Estimated by a model fitted to DFT

compound & symmetry & case & method & pairing energy (EF at midgap, > 0 is attractive) [eV] \\
\hline
monoclinic HfO2 & P21/c & W on Hf's site next to interstitial Cu & ML-estimated HSE06 & 0.16 \\